Estimated by a model fitted to DFT

Pm-3m ZrIr3(100) on I4/mcm AgAuF4(100)
functional: ML-r2SCAN+rVV10
remark: this method failed a lab check: work of separation
separation work: 4.03 J/m2

I41md TaP(001) on P-3m1 Pr2O3(0001)
functional: ML-r2SCAN+rVV10
remark: this method failed a lab check: work of separation
separation work: 2.36 J/m2

TaNi2(112)/TbVO4(110) interface
functional: ML-r2SCAN+rVV10
remark: this method failed a lab check: work of separation
separation work: 2.05 J/m2

Fm-3m NdTe(100) on I-42m Zr3GeO8(001)
functional: ML-r2SCAN+rVV10
remark: this method failed a lab check: work of separation
separation work: 1.46 J/m2

ErMg(111)/MgAu(110) interface
functional: ML-r2SCAN+rVV10
separation work: 2.16 J/m2

R-3 MgPdF6(01-12) on Immm LiC(011)
functional: ML-r2SCAN+rVV10
separation work: 0.84 J/m2

Fm-3m Rh(111) on Fm-3m ScSb(100)
functional: ML-r2SCAN+rVV10
separation work: 2.83 J/m2

TiC(100)/InSb(100) interface
functional: ML-r2SCAN+rVV10
remark: this method failed a lab check: work of separation
separation work: 0.93 J/m2